These calculated values have been blurred a little, so none is exact.

Estimated valence-band offset (WSTe minus InSe) for a vertical InSe/WSTe heterostructure of monolayers (remark: this method failed a lab check: barrier for holes) (approximate r2SCAN+rVV10 with HSE06 band edges): 1.51 eV.
For the E(3−/2−) - E_VBM of the complex formed by O-site C and Hf-site La in baddeleyite-type hafnium dioxide, approximate PBE0 yields about 4.19 eV.
The approximate r²SCAN number for the solute segregation energy ΔE_seg referenced to a bulk-like site in Si of the Si0.5Ge0.5/Si(111) interface containing Li interstitials (incorporated dose: 1.95x10^14 at/cm2) (remark: the alloy is an ordered stand-in) is 0.0 eV.
The table lists the approximate r2SCAN+rVV10 work per unit area to rigidly separate the interface for 1L ZrNCl on an Ir(100) electrode as about 0.66 J/m2.
